# Neural-network predictions for possibly hypothetical materials

crystal; symmetry; case; theory; remark; result
YZr2Ga4; #139; -; ML-r2SCAN; -; Drude plasma frequency 3.8 eV
Sb3Mo on amorphous HfO2 with 2 O/nm² between them; -; -; ML-r2SCAN; a learned potential made the glass; rigid work of separation 1.2 J/m2
Ra3Ga2N4; C2/c; interstitial Ga, in the growth that favours it most; ML-r²SCAN with HSE06 band edges; further charges may be stable; defect formation enthalpy with the Fermi energy at midgap 2.7 eV
BaYCuTe3; #63; Mn substitutional on Cu; ML-HSE06; further charges may be stable; (+/0) charge transition level above the VBM 1.0 eV